Surrogate-model predictions for materials that may not exist (not simulated directly):

ML-HSE06+SOC run on Sn0.125Ge0.875/Ge0.78125Si0.21875 heterostructure grown on Si(001) (remark: this method failed a lab check) finished: electron barrier from Ge0.875Sn0.125 into Si0.21875Ge0.78125 = 0.04 eV
ML-HSE06+SOC run on Al0.4375Ga0.5625As0.3125P0.6875/AlP0.6875As0.3125 heterostructure grown on GaAs(001) (remark: this method failed a lab check) finished: electron barrier from Al0.4375Ga0.5625As0.3125P0.6875 into AlAs0.3125P0.6875 = -0.27 eV